Rough figures, taken from calculations and perturbed at random

When the C(Si)–V(N) pair in β-Si3N4 (P6_3/m, No. 176) is calculated with approximate DFT-HSE06 (remark: C_Si–v_N can rearrange into a lower defect), the binding energy of the complex (positive = bound) for Fermi level at the valence band maximum is 2.54 eV.
When the Ca(Al)–Ca(Al) pair in α-Al2O3 is calculated with approximate DFT-HSE06, the binding energy of the complex (positive = bound) for Ca(Al)^0 + Ca(Al)^0 -> (Ca(Al)-Ca(Al))^0 is 1.14 eV.
When the H(i)–O(i) pair in monoclinic HfO2 is calculated with approximate DFT-HSE06, the binding energy of the complex (positive = bound) for neutral defects is 2.69 eV.
When the Zn(Ga)–Zn(Ga) pair in CuAu-I ordered InGaAs2 (atomically ordered alloy) is calculated with approximate DFT-HSE06, the binding energy of the complex (positive = bound) for Fermi level in the middle of the gap is -0.41 eV.
We ran approximate DFT-HSE06 on the Be(Si)–H(i) pair in 4H-SiC (P6_3mc, No. 186) and found that its binding energy of the complex (positive = bound) for Fermi level in the middle of the gap is 2.97 eV.
We ran approximate DFT-HSE06 on the Si(Ge)–V(Ge) pair in diamond-cubic Ge (Fd-3m, No. 227) and found that its binding energy of the complex (positive = bound) for neutral defects is -0.32 eV.
We ran approximate DFT-HSE06 on the Mg(Ga)–Si(As) pair in zincblende GaAs and found that its binding energy of the complex (positive = bound) for Mg(Ga)^-1 + Si(As)^-1 + h⁺ -> (Mg(Ga)-Si(As))^-1 is 0.11 eV.
We ran approximate DFT-HSE06 on the C(O)–Ca(Zr) pair in monoclinic ZrO2 and found that its binding energy of the complex (positive = bound) for C(O)^-2 + Ca(Zr)^-2 -> (C(O)-Ca(Zr))^-4 is -1.33 eV.
When the Ag(Zn)–In(Zn) pair in wurtzite ZnO (P6_3mc, No. 186) is calculated with approximate DFT-HSE06, the binding energy of the complex (positive = bound) for neutral defects is 1.3 eV.
We ran approximate DFT-HSE06 on the Mg(Al)–Si(Al) pair in rhombohedral LaAlO3 (R-3c, No. 167) and found that its binding energy of the complex (positive = bound) for Mg(Al)^+1 + Si(Al)^+1 -> (Mg(Al)-Si(Al))^+2 is 0.19 eV.
We ran approximate DFT-HSE06 on the N(O)–W(In) pair in InGaZnO4 (P2/m, No. 10) (atomically ordered alloy) (remark: N_O–W_In(+5) is lower with its parts further apart; the host may rearrange around N_O–W_In(+5); N_O–W_In(+5) may not be converged; the host may rearrange around N_O(+2); W_In(+3) may not be converged) and found that its binding energy of the complex (positive = bound) for N(O)^+2 + W(In)^+3 -> (N(O)-W(In))^+5 is 0.1 eV.
When the C(P)–V(P) pair in cubic InP (F-43m, No. 216) is calculated with approximate DFT-HSE06, the binding energy of the complex (positive = bound) for C(P)^-1 + V(P)^+3 -> (C(P)-V(P))^+2 is 0.79 eV.
When the In(Ga)–V(O) pair in β-Ga2O3 is calculated with approximate DFT-HSE06, the binding energy of the complex (positive = bound) for In(Ga)^0 + V(O)^0 -> (In(Ga)-V(O))^0 is 0.37 eV.
When the Sn(Si)–Na(i) pair in diamond cubic Si (Fd-3m, No. 227) is calculated with approximate DFT-HSE06, the binding energy of the complex (positive = bound) for Fermi level at the conduction band minimum is 0.13 eV.
We ran approximate DFT-HSE06 on the P(N)–Sn(Ga) pair in wurtzite GaN (P6_3mc, No. 186) and found that its binding energy of the complex (positive = bound) for Fermi level in the middle of the gap is -0.09 eV.
When C on O's site next to Sn on In's site in bixbyite In2O3 (Ia-3) is calculated with approximate DFT-HSE06 (remark: C_O–Sn_In(+7) has rearranged away from the named sites; C_O–Sn_In(+7) may not be converged; C_O(+6) may not be converged), the binding energy of the complex (positive = bound) for Fermi level at the host's own trapped hole's level is -2.41 eV.
We ran approximate DFT-HSE06 on the La(Zr)–N(O) pair in zircon-type ZrSiO4 and found that its binding energy of the complex (positive = bound) for La(Zr)^-1 + N(O)^-1 -> (La(Zr)-N(O))^-2 is -0.71 eV.
We ran approximate DFT-HSE06 on Mg on Hf's site next to a vacancy of O in HfZrO4 (Pc) (an ordered alloy) and found that its binding energy of the complex (positive = bound) for Mg(Hf)^-2 + V(O)^+1 -> (Mg(Hf)-V(O))^-1 is 0.64 eV.
We ran approximate DFT-HSE06 on the Zn(Al)–Zr(Al) pair in 2H-AlN and found that its binding energy of the complex (positive = bound) for Zn(Al)^-1 + Zr(Al)^+1 -> (Zn(Al)-Zr(Al))^0 is 0.78 eV.
When the C(O)–Cu(i) pair in alpha-quartz SiO2 (P3_221, No. 154) is calculated with approximate DFT-HSE06 (remark: the host may rearrange around C_O–Cu_i(-3); C_O–Cu_i(-3) may not be converged; the host may rearrange around Cu_i(-1)), the binding energy of the complex (positive = bound) for C(O)^-2 + Cu(i)^-1 -> (C(O)-Cu(i))^-3 is 0.32 eV.
When the V(Mg)–H(i) pair in rocksalt MgO is calculated with approximate DFT-HSE06, the binding energy of the complex (positive = bound) for V(Mg)^0 + H(i)^+1 -> (V(Mg)-H(i))^+1 is 1.96 eV.
We ran approximate DFT-HSE06 on the F(O)–V(O) pair in sinoite (Si2N2O) (remark: the host may rearrange around F_O(0)) and found that its binding energy of the complex (positive = bound) for neutral defects is -0.17 eV.
When the Hf(La)–V(La) pair in hexagonal La2O3 (P-3m1, No. 164) is calculated with approximate DFT-HSE06 (remark: Hf_La–v_La(-4) may not be converged), the binding energy of the complex (positive = bound) for Hf(La)^-1 + V(La)^-3 -> (Hf(La)-V(La))^-4 is 0.5 eV.
When the F(O)–H(i) pair in cubic Sc2O3 (Ia-3, No. 206) is calculated with approximate DFT-HSE06, the binding energy of the complex (positive = bound) for F(O)^+1 + H(i)^+1 -> (F(O)-H(i))^+2 is -0.23 eV.